Within ML-r2SCAN with hybrid band edges, a film of a-In0.9Ta0.1O1.6 on 4H-SiC (remark: a learned potential made the glass; this method failed a lab check) is found to have a conduction band offset (barrier for electrons) of -1.8 eV.
Within ML-r²SCAN, amorphous Si0.89Ta0.11O1.44N0.41 (remark: a learned potential made the glass) is found to have a predicted bandgap with tail states of 2.7 eV.